These calculated values have been blurred a little, so none is exact.

[approximate HSE06 + spin-orbit coupling] The segregation energy E_seg from the bulk for wide sample 3 of the a-Ti0.50(Si,Ge)0.50/Si0.5Ge0.5 contact stack with P in place of Si in the film (site 21, coordination shell of 6 Ti, 1 Ge and 1 Si) is about -0.91 eV.
Based on approximate r2SCAN meta-GGA, the diffusion barrier in the (0 1 0) plane (upper limit) for interstitial Hf (Hf_i) diffusion in monoclinic O2Zr (P2_1/c, q = +4) is estimated at about 1.9 eV.
For the migration barrier E_m in the [0 0 1] direction for interstitial Be (Be_i) diffusion in polar orthorhombic HfO2 (Pca2_1, q = +2), the approximate HSE06 hybrid DFT value is about 0.7 eV.
Q: What is the approximate r2SCAN+rVV10 unrelaxed work of separation W_sep for 1L-MoS2 supported on Ta(110) (remark: the sheet didn't stay whole)? A: about 2.34 J/m^2.
With approximate HSE06 + spin-orbit coupling, the change in n-type Schottky barrier height for As for Si in plane 4 (site 4, with 4 Si as neighbours) at a contact of amorphous Ti0.50Si0.50 on Si, sample 15 is -0.7 eV.
The transition level ε(−/2−) measured from the VBM obtained with approximate r2SCAN meta-GGA for the (Ti_Mo–C_S) defect complex in 2H-MoS2 (P6_3/mmc) is about 0.42 eV.
The segregation energy normalised per defect obtained with approximate r2SCAN (Ansatz, on a learned potential's structure, mesh ang: 32) for the Ru (10-13) GB co-doped with C (interstitial position 1) and S (large-volume substitutional position) is about -1.28 eV.
Method: approximate HSE06 hybrid DFT; property: complex binding energy (neutral defects, > 0 is attractive); structure: the (H_i–Al_Y) defect complex in C-type O3Y2; value: -0.07 eV.
Using approximate r2SCAN meta-GGA, we find that the E_mig for 3D diffusion for interstitial Mg (Mg_i) diffusion in 3C-CSi (F-43m, q = +2) is about 2.44 eV.
Approximate r2SCAN+rVV10 with HSE06 band edges puts the barrier height for holes going from Sb2Te2Se to ZrS3 for a vertical ZrS3/Sb2Te2Se heterostructure of monolayers (remark: this method failed a lab check: barrier for holes) at 1.38 eV.
If you need the W_sep for Ti2O(0001) on a hexagonal CdSe(0001)A substrate (remark: this method failed a lab check: work of separation), approximate r2SCAN+rVV10 gives 2.5 J/m^2.
In the case of a vertical InSe/WTeSe heterostructure of monolayers, the barrier height for electrons going from WTeSe to InSe from approximate r2SCAN+rVV10 with HSE06 band edges is about -0.48 eV.
For the point defect Ti_Si in beta-N4Si3, the transition level ε(−/2−) measured down from the CBM expected from approximate HSE06 hybrid DFT is about 0.40 eV.
